According to ML-r2SCAN, melt-quenched amorphous Si0.46Al0.44Sr0.1O0.672N0.672 (remark: a learned potential made the glass) has an ε(0) of 9.0.
At the ML-r2SCAN and r2SCAN+rVV10 level, Bi8TeRuCl4 (space group I4/m, tetragonal) shows a high-frequency relative permittivity of 11.2.
At the ML-r2SCAN level, a-Al₀.₈₃Si₀.₁₇O₁.₃₂N₀.₁₈ (remark: a learned potential made the glass) shows an energy of formation (E_form) of -2.82 eV/atom.
At the ML-HSE06+SOC level, the junction between GaAs and Al0.875Ga0.125As0.9375Sb0.0625 on In0.375Al0.625As(001) (remark: this method failed a lab check) shows a band offset CBM(Al0.875Ga0.125As0.9375Sb0.0625) − CBM(GaAs) of 0.37 eV.
According to ML-r2SCAN+rVV10, a film of Ni3B(010) [Pnma] on ZrS2(0001) [P-3m1] (remark: this method failed a lab check) has an ideal work of separation (W_sep) of 2.11 J/m².
According to ML-r2SCAN+rVV10, the (310) surface of Er4N2Te2S (space group P-43m) has a surface energy of 1.03 J/m².
According to ML-r2SCAN+U, HfGeMoO6 (space group P42nm, tetragonal) has a bulk modulus K of 240 GPa.
According to ML-r2SCAN+rVV10, Na(110)/Zr-ended ZrB2(0001) (aluminium diboride type) (remark: this method failed a lab check) has a separation work of 1.31 J/m².
According to ML-r2SCAN+rVV10, Ti4Cd3AsPd (space group I4/mmm, tetragonal) has a formation enthalpy of -0.41 eV/atom.
At the ML-RPBE level, the (001) surface of LiScI4 (space group C2/m) shows a ΔE_H (RPBE) of 1.38 eV.
According to ML-r2SCAN, the (100) surface of Sr4AgAuN (space group P41) has a surface energy of 0.53 J/m².
According to ML-r2SCAN, the (102) Li2ScAsSe4 surface (space group P2/m, monoclinic) has a surface energy of 0.33 J/m².